crystal & space group & system & functional & remark & result \\
\hline
Al$_{0.5}$Ga$_{0.5}$P/In$_{0.25}$Ga$_{0.75}$As$_{0.3125}$P$_{0.6875}$ (substrate: Al$_{0.375}$Ga$_{0.625}$P(001)) & - & - & ML-HSE06 + SOC & this method failed a lab check & barrier height for electrons going from Al$_{0.5}$Ga$_{0.5}$P to In$_{0.25}$Ga$_{0.75}$As$_{0.3125}$P$_{0.6875}$ 0.20 eV \\
W(100)/ML Sb$_{2}$Te$_{3}$ & - & - & ML-r2SCAN+rVV10 with HSE06 band edges & this method failed a lab check & electron Schottky barrier -0.09 eV \\
TlPr2PdO6 & P21/c & (001) surface, from the bulk band edges & ML-DFT-r2SCAN & 4f levels left out & ionization energy 4.54 eV \\
intermetallic HfPd$_{4}$PtPb$_{2}$ & I4/mmm, no. 139 & (001) surface plane & ML-DFT-r2SCAN & - & surface formation energy 0.22 J/m2 \\
crystalline MoTiN$_{2}$/SiO$_{2}$ & - & - & ML-DFT-r2SCAN & a learned potential made the glass & W$_{sep}$ (unrelaxed) 0.83 J/m2 \\
intermetallic ScNbZn$_{2}$ & P2$_{1}$/m, no. 11 & - & ML-DFT-r2SCAN & - & formation energy per atom -0.21 eV/atom \\
lithium calcium phosphate & I$\bar{4}$, no. 82 & - & ML-DFT-r2SCAN & - & formation energy per atom -2.88 eV/atom \\
tetragonal PbTiO$_{3}$(100)/cubic Y$_{2}$O$_{3}$(110) stack & - & - & ML-r2SCAN+rVV10 with HSE06 band edges & - & barrier height for holes going from PbTiO$_{3}$ to Y$_{2}$O$_{3}$ 1.19 eV \\